# Learned estimates of DFT results for real and hypothetical materials (not simulated directly)

Calculations on Cs2KLuBr6 in Fm-3m with ML-r²SCAN shifted to the HSE06 gap yield an index of refraction at 589 nm of 1.74.

With ML-r²SCAN+rVV10 shifted to the HSE06 gap, we obtain for FH$_{13}$S$_5$Si$_6$ in P2$_1$ an index of refraction at 589 nm of 1.85.

With ML-r²SCAN shifted to the HSE06 gap, we obtain for CdVO3Cl in Pnma an index of refraction at 589 nm of 2.08.

Calculations on CoGa$_3$Li$_2$O$_7$ in Pnma with ML-r²SCAN+U shifted to the HSE06 gap yield an index of refraction at 589 nm of 1.99.

With ML-r²SCAN shifted to the HSE06 gap, we obtain for Ba$_2$Li$_6$O$_6$Pt in R-3 an index of refraction at 589 nm of 2.07.

With ML-r²SCAN+rVV10 shifted to the HSE06 gap, we obtain for AgFr$_2$PS$_4$ in P2$_1$ an index of refraction at 589 nm of 2.16.

With ML-r²SCAN+rVV10 shifted to the HSE06 gap, we obtain for Br$_6$CeCsTl in P-31c an index of refraction at 589 nm of 2.03.

With ML-r²SCAN shifted to the HSE06 gap, we obtain for LaCuOSe in P4/nmm an index of refraction at 589 nm of 2.75.

With ML-r²SCAN shifted to the HSE06 gap, we obtain for CsGaO$_{12}$P$_4$ in P2$_1$/c an index of refraction at 589 nm of 1.57.

With ML-r²SCAN shifted to the HSE06 gap, we obtain for BiMg$_2$NaO$_4$ in I-4m2 an index of refraction at 589 nm of 2.46.

With ML-r²SCAN shifted to the HSE06 gap, we obtain for OsAs12O20 in I23 an index of refraction at 589 nm of 2.26.

Calculations on CsFeInO$_{11}$P$_3$ in Pnma with ML-r²SCAN+U shifted to the HSE06 gap yield an index of refraction at 589 nm of 1.70.